Surrogate-model predictions

{"formula": "Mg(0001) on top of Ta-terminated Ta2N(10−11)", "xc": "ML-r2SCAN+rVV10", "remark": "this method has passed no lab check, and failed one on pairs that react", "work of separation (WoS) [J m⁻²]": 2.84}